These calculated values have been blurred a little, so none is exact

crystal; symmetry; case; method; remark; result
monoclinic ZrO2; -; pair made of a substitutional aluminum impurity at the zirconium site and a substitutional gallium impurity at the zirconium site (Al_{Zr}–Ga_{Zr}); approximate HSE06; "the host may rearrange around Al_Zr–Ga_Zr(+2); the host may rearrange around Al_Zr(+1); the host may rearrange around Ga_Zr(+1)"; binding energy (positive if they attract) (Al_Zr(+1) + Ga_Zr(+1) → Al_Zr–Ga_Zr(+2)) 1.67 eV
beta-Ga2O3; C2/m; Be on Ga's site next to interstitial Ga; approximate HSE06; Be_Ga–Ga_i(+2) has rearranged away from the named sites; binding energy (positive if they attract) (Be_Ga(-1) + Ga_i(+3) → Be_Ga–Ga_i(+2)) 2.95 eV
sinoite (Si2N2O); -; pair made of an oxygen vacancy and the hydrogen interstitial (V_{O}–H_{i}); approximate HSE06; v_O–H_i(+3) is lower with its parts further apart; binding energy (positive if they attract) (v_O(+2) + H_i(+1) → v_O–H_i(+3)) -1.94 eV
quartz (SiO2); P3_221; pair made of a substitutional phosphorus impurity at the silicon site and interstitial oxygen (P_{Si}–O_{i}); approximate HSE06; -; binding energy (positive if they attract) (P_Si(+1) + O_i(-2) → P_Si–O_i(-1)) 2.83 eV
monoclinic HfO2; -; pair made of a substitutional tin impurity at the hafnium site and interstitial oxygen (Sn_{Hf}–O_{i}); approximate HSE06; -; binding energy (positive if they attract) (Sn_Hf(0) + O_i(-2) → Sn_Hf–O_i(-2)) -0.06 eV
hafnon (HfSiO4); -; pair made of a substitutional fluorine impurity at the oxygen site and a substitutional titanium impurity at the hafnium site (F_{O}–Ti_{Hf}); approximate HSE06; -; binding energy (positive if they attract) (between neutral defects) 3.2 eV
hexagonal La2O3; -; oxygen divacancy (V_{O}–V_{O}); approximate HSE06; -; binding energy (positive if they attract) (between neutral defects) -0.6 eV
4H-SiC; -; pair made of a substitutional arsenic impurity at the silicon site and interstitial carbon (As_{Si}–C_{i}); approximate HSE06; -; binding energy (positive if they attract) (As_Si(+1) + C_i(+1) → As_Si–C_i(+2)) -0.45 eV
HfZrO4; Pc; F on O's site next to La on Hf's site, an ordered alloy; approximate HSE06; "the host may rearrange around F_O–La_Hf(+2); the host may rearrange around La_Hf(+1)"; binding energy (positive if they attract) (F_O(+1) + La_Hf(+1) → F_O–La_Hf(+2)) 0.15 eV
magnesium oxide MgO; -; pair made of a substitutional boron impurity at the magnesium site and a substitutional boron impurity at the magnesium site (B_{Mg}–B_{Mg}); approximate HSE06; -; binding energy (positive if they attract) (B_Mg(0) + B_Mg(0) → B_Mg–B_Mg(0)) 4.35 eV
wurtzite ZnO; P63mc; Cl on O's site next to a vacancy of Zn; approximate HSE06; -; binding energy (positive if they attract) (Cl_O(+1) + v_Zn(-1) → Cl_O–v_Zn(0)) 2 eV
wurtzite GaN; P63mc; S on N's site next to interstitial H; approximate HSE06; -; binding energy (positive if they attract) (S_N(+1) + H_i(+1) → S_N–H_i(+2)) -0.42 eV